Compound, Space group, System, Functional, Remark, Result
indium telluride (In₅Te₃), P6₃/mcm, (112̄0) slab, ML-r²SCAN, -, work function 4.23 eV
ML WS₂/Ni(111) interface, -, -, ML-r2SCAN+rVV10 with HSE06 band edges, this method failed a lab check, n-type barrier height 0.82 eV